Properties predicted by machine learning for possibly hypothetical materials (not calculations):

1. ScPd2Au8 [C2/m]: ML-DFT-r2SCAN electron-phonon resistivity at 300 K 13 micro-ohm cm
2. Pu3Sn2 [Pnma]: ML-DFT-r2SCAN incompressibility 52 GPa
3. LaPb3 on GaN(000-1): ML-r2SCAN with HSE06 band edges (remark: this method failed a lab check) Schottky barrier to the conduction band 1.2 eV
4. Ba2Pt4Ga3Al [P2/m]: ML-DFT-r2SCAN modulus of rigidity 19 GPa